Machine-learning estimates, not calculations

{"compound": "monoclinic HfO2", "system": "Mn interstitial with Sn substituting for Hf as its nearest neighbour", "method": "estimated HSE06", "binding energy (positive if they attract) (Fermi level at mid-gap) [eV]": 0.28}
{"compound": "3C-SiC", "system": "Pd on C's site next to interstitial H", "method": "ML-HSE06", "complex binding energy with E_F at the conduction band's bottom [eV]": 1.21}